Q: What does ML-r2SCAN give for the Cd2Hf4N (111) surface [Fd-3m]?
A: The specific surface energy is 1.52 J/m².